# Learned estimates of DFT results for known or invented materials

rhombohedral NiLu₂GeO₆ in No. 146, T = 300 K / ML-r²SCAN+U / lattice thermal conductivity including grain-boundary scattering (100 nm grains): 4.24 W m⁻¹ K⁻¹
SnP8W4O33 in P-1, at 300 K / ML-r²SCAN+U / lattice thermal conductivity including grain-boundary scattering (100 nm grains): 1.26 W m⁻¹ K⁻¹
trigonal Er₂O₂HfN₂ in No. 164, T = 300 K / ML-r2SCAN / lattice thermal conductivity including grain-boundary scattering (100 nm grains): 7.9 W m⁻¹ K⁻¹
orthorhombic InZn₃AgS₅ in No. 31, T = 300 K / ML-r2SCAN / lattice thermal conductivity including grain-boundary scattering (100 nm grains): 2.05 W m⁻¹ K⁻¹
orthorhombic UP₂Te₇ in No. 70, T = 300 K / ML-r²SCAN+rVV10 / lattice thermal conductivity including grain-boundary scattering (100 nm grains): 0.48 W m⁻¹ K⁻¹
triclinic Fe₄La₄SrBaO₁₄ in No. 1, T = 300 K / ML-r²SCAN+U / lattice thermal conductivity including grain-boundary scattering (100 nm grains): 1.91 W m⁻¹ K⁻¹
In7S10 in R32, at 300 K / ML-r²SCAN+rVV10 / lattice thermal conductivity including grain-boundary scattering (100 nm grains): 0.78 W m⁻¹ K⁻¹
monoclinic Ca₃K₂Si₃O₁₀ in No. 15, T = 300 K / ML-r2SCAN / lattice thermal conductivity including grain-boundary scattering (100 nm grains): 1.99 W m⁻¹ K⁻¹